Crystal, Symmetry, Case, Functional, Remark, Result
Ge18As45Te30Se7 glass, -, -, ML-r2SCAN+D3, a learned potential made the glass, energy of formation (E_form) 0.08 eV atom⁻¹
K3SiF7, #127, interstitial F, ML-HSE06 hybrid DFT, further charges may be stable, (+/0) thermodynamic transition level above the valence band edge 0.67 eV
AlGaN (Al content 50%)/In0.0625Al0.375Ga0.5625N grown on ZnO(0001), -, -, ML-HSE06 + spin-orbit coupling, this method failed a lab check, conduction band offset ΔEc (positive if lower in Al0.5Ga0.5N) -0.31 eV
cobalt arsenide CoAs2, #205, -, ML-r2SCAN meta-GGA, without LO-TO splitting, highest phonon wavenumber at q = 0 (without LO–TO splitting) 287 cm^-1
Au3Tl electrode on amorphous HfSiO4, -, -, ML-r2SCAN meta-GGA, a learned potential made the glass, work of separation with slabs frozen at the interface geometry 0.27 J m-2
barium lithium molybdenum oxide Ba2Li12Mo3O14, #6, -, ML-HSE06 hybrid DFT, -, estimated band gap 1.90 eV
RhSi contact on Ge(111), -, -, ML-r2SCAN with HSE06 band edges, this method failed a lab check, electron injection barrier 0.66 eV
LiP4Se6, #4, substitutional Mg on the Li site, ML-r2SCAN+rVV10 with HSE06 band edges, further charges may be stable, (0/-) thermodynamic transition level above the valence band edge 1.71 eV
Li2Ga2Al, R-3m, -, ML-r2SCAN+rVV10, -, formation enthalpy -0.24 eV atom⁻¹
RuSc on amorphous ZrO2 with 4.5 O/nm² between them, -, -, ML-r2SCAN meta-GGA, a learned potential made the glass, work of separation with slabs frozen at the interface geometry 4.35 J m-2
Sc8Ag2Al, C2/m, -, ML-r2SCAN meta-GGA, -, plasma frequency 1.53 eV
Ba3Ir2Zn intermetallic, #14, -, ML-r2SCAN meta-GGA, -, G-modulus 12.5 GPa
VAsO5, #1, -, ML-HSE06 hybrid DFT, -, estimated band gap 3.59 eV
Au5PbSi, P4/mmm, (001) surface, an ML model of the study of adsorption in HSE06+D4 (starting from r2SCAN's structures), -, adsorption energy E_ads of OH calculated using HSE06 with the D4 dispersion correction 0.23 eV
HgTeS, I4/m, -, an ML model of an optimally tuned hybrid with spin-orbit coupling, -, estimated band gap 1.20 eV
InTiO3, P-31m, (0001) surface, ML-r2SCAN meta-GGA, -, E_surf 0.69 J m-2